Machine-learning estimates, not calculations

{"compound": "monoclinic HfO2", "system": "N_O–N_O center", "method": "surrogate hybrid DFT (HSE06)", "remark": "shallow levels aren't counted", "transition level above valence band (+2/+1) [eV]": 2.41}
{"compound": "MgO", "space_group": "Fm-3m", "system": "C on O's site next to Te on O's site", "method": "ML-estimated hybrid DFT (HSE06)", "binding energy (positive if they attract) (C_O(-2) + Te_O(0) → C_O–Te_O(-2)) [eV]": 0.71}
{"compound": "wurtzite AlN", "space_group": "No. 186", "system": "diffusion of interstitial Pd, 1+ charge state", "method": "ML-predicted hybrid DFT (HSE06)", "migration barrier [eV]": 1}
{"compound": "rutile TiO2", "space_group": "P42/mnm", "system": "As on Ti's site next to a vacancy of Ti", "method": "ML-predicted hybrid DFT (HSE06)", "remark": "shallow levels aren't counted", "transition level below conduction band (-3/-5) [eV]": 0.4}
{"compound": "α-quartz SiO2", "space_group": "P3221", "system": "B on Si's site next to Y on Si's site", "method": "estimated hybrid DFT (HSE06)", "binding energy (positive if they attract) (B_Si(0) + Y_Si(+1) → B_Si–Y_Si(+1)) [eV]": 2}
{"compound": "molybdenite (MoS2)", "space_group": "No. 194", "system": "Fe_Mo–Zn_Mo center", "method": "ML-hybrid DFT (HSE06)", "remark": "shallow levels aren't counted", "transition level above valence band (-1/-2) [eV]": 0.73}
{"compound": "zinc-blende GaAs", "space_group": "No. 216", "system": "As_Ga–Fe_Ga center", "method": "surrogate hybrid DFT (HSE06)", "binding energy (positive if they attract) (As_Ga(+2) + Fe_Ga(0) → As_Ga–Fe_Ga(+2)) [eV]": 0.11}
{"compound": "β-Ga2O3", "system": "Se_O–Li_i center", "method": "ML-predicted hybrid DFT (HSE06)", "binding energy (positive if they attract) (Se_O(+4) + Li_i(+1) → Se_O–Li_i(+5)) [eV]": -0.93}